Estimated by a model fitted to DFT

compound & functional & work of separation [J/m²] \\
\hline
MgCu2-type ZrW2(100) with a monoclinic NbSb2(20-1) overlayer & ML-predicted r2SCAN+rVV10 & 3.19 \\
monoclinic Ga2O3(100) with a rhombohedral RbHoO2(10-14) overlayer & ML-predicted r2SCAN+rVV10 & 0.89 \\